Estimated by a model fitted to DFT

CuInTe2(103)/FeAs2(010) by surrogate r2SCAN+rVV10 => ideal work of separation (W_sep) 0.84 J/m^2
LaSb(100)/YIr2(111) by surrogate r2SCAN+rVV10 => ideal work of separation (W_sep) 2.19 J/m^2
LuRh2(100)/HoN(100) by surrogate r2SCAN+rVV10 (remark: this method failed a lab check: work of separation) => ideal work of separation (W_sep) 2.22 J/m^2
Ti3Se4(10-10)/Bi2O2Se(103) by surrogate r2SCAN+rVV10 (remark: this method failed a lab check: work of separation) => ideal work of separation (W_sep) 1.42 J/m^2